Formula & Space group & Case & Functional & Remark & Result \\
\hline
amorphous SiO2/HfO2 gate stack with 75% Na–25% Lu oxide dipole layer & - & - & ML-DFT (r2SCAN) & a learned potential made the glass; this method failed a lab check; the HfO2 is largely crystalline & Vt shift -1.337 V \\
CaSnO3/BaZrxTi1−xO3 (x = 0.5), strained to AgNbO3 (001) & - & - & an ML model of a dielectric-dependent hybrid + spin-orbit coupling & this method failed a lab check & conduction band discontinuity ΔEc (positive if higher in BaZr0.5Ti0.5O3) -0.17 eV \\
tetragonal Hf2TaLi2 & P4/mbm & (211) slab & ML-RPBE & - & energy of adsorption of CO (GGA-RPBE) -2.81 eV \\
monoclinic Zr2TiCd2Ge4O16 & C2 & - & ML-DFT (r2SCAN) & without LO-TO splitting & top zone-centre optical mode 864 cm^-1 \\
triclinic Ag2VCO2F6 & P-1 & - & ML-DFT (r2SCAN) & - & static relative permittivity 6.9 \\
NaSbO3/BiAlxGa1−xO3 (x = 0.75), strained to CaTi0.75Ge0.25O3 (001) & - & - & an ML model of a dielectric-dependent hybrid + spin-orbit coupling & this method failed a lab check & valence band discontinuity ΔEv (positive if higher in NaSbO3) -1.89 eV \\
Ag(111) on GeO2(110) (rutile structure) & - & - & ML-r2SCAN+rVV10 & this method failed a lab check & work of separation 1.02 J/m² \\
glassy La0.44Zr0.45Si0.11O1.454N0.217 & - & - & ML-DFT (r2SCAN) & a learned potential made the glass & static k value 23.3 \\
amorphous Ta0.8P0.2O1.7 on InAs & - & - & ML-r2SCAN with hybrid band edges & a learned potential made the glass; this method failed a lab check & conduction band discontinuity ΔEc (positive if higher in Ta0.8P0.2O1.7) 2.67 eV \\
orthorhombic Sm(OH)2Cl & Amm2 & (001) slab, from the bulk band edges & ML-hybrid DFT (HSE06) & 4f levels left out & valence band maximum below the vacuum level 8.18 eV \\
rhombohedral CdAl4Sb4S & R3m & (11-20) slab & ML-r2SCAN+rVV10 & - & valence band maximum below the vacuum level 5.21 eV \\
orthorhombic WCoBe & Imma & (001) slab & ML-DFT (r2SCAN) & - & surface energy γ 3.24 J/m² \\